Learned estimates of DFT results:

ML-r2SCAN+U gives Sr2GaNbO6 (space group I4/m) a D_calc of 5.89 g/cm^3. ML-r²SCAN gives ordered BeSiSb1.5P0.5 (space group C2) (T = 300 K) a volumetric specific heat at constant volume of 1.55 MJ/(m³ K).